ML-r²SCAN with HSE06 band edges gives ScAl<sub>3</sub> on top of ZnSe(110) (remark: this method failed a lab check) an electron barrier of 0.60 eV.

ML-r²SCAN with HSE06 band edges gives Zr<sub>2</sub>Ag on top of GaN(000-1) (remark: this method failed a lab check) an electron barrier of 0.26 eV.

ML-r²SCAN with HSE06 band edges predicts that ZrZn on H-terminated diamond(110) (remark: this method failed a lab check) has an electron barrier of 4.89 eV.

ML-r²SCAN with HSE06 band edges predicts that TaTe<sub>2</sub> on top of 3C-SiC(100) (remark: this method failed a lab check) has an electron barrier of 0.18 eV.

ML-r²SCAN with HSE06 band edges predicts that NbCr<sub>2</sub> on top of InAlP<sub>2</sub>(110) (remark: this method failed a lab check) has an electron barrier of 0.93 eV.

ML-r²SCAN with HSE06 band edges gives ReB2 on InP(001) (remark: this method failed a lab check) an electron barrier of 0.29 eV.

ML-r²SCAN with HSE06 band edges gives YZn<sub>3</sub> on top of 4H-SiC(000-1) (remark: this method failed a lab check) an electron barrier of 2.10 eV.

ML-r²SCAN with HSE06 band edges predicts that CoSn2 on N-terminated diamond(110) (remark: this method failed a lab check) has an electron barrier of 2.40 eV.

ML-r²SCAN with HSE06 band edges predicts that Ta<sub>2</sub>Ni on top of InAlAs<sub>2</sub>(110) (remark: this method failed a lab check) has an electron barrier of 0.50 eV.

ML-r²SCAN with HSE06 band edges predicts that WNi<sub>4</sub> on top of CdS(10-10) (remark: this method failed a lab check) has an electron barrier of 0.26 eV.

ML-r²SCAN with HSE06 band edges gives Nb<sub>3</sub>In on top of CdZnTe<sub>2</sub>(110) (remark: this method failed a lab check) an electron barrier of 0.56 eV.

ML-r²SCAN with HSE06 band edges predicts that VSb<sub>2</sub> on top of ZnS(001) (remark: this method failed a lab check) has an electron barrier of 1.57 eV.

ML-r²SCAN with HSE06 band edges predicts that Y<sub>5</sub>Ge<sub>3</sub> on top of Ga<sub>2</sub>AsSb(001) (remark: this method failed a lab check) has an electron barrier of -0.13 eV.

ML-r²SCAN with HSE06 band edges gives Ti2N on F-terminated diamond(001) (remark: this method failed a lab check) an electron barrier of 0.73 eV.

ML-r²SCAN with HSE06 band edges gives ZrMo<sub>2</sub> on top of AlN(000-1) (remark: this method failed a lab check) an electron barrier of 1.18 eV.

ML-r²SCAN with HSE06 band edges gives VIr3 on ZnO(10-10) (remark: this method failed a lab check) an electron barrier of -0.06 eV.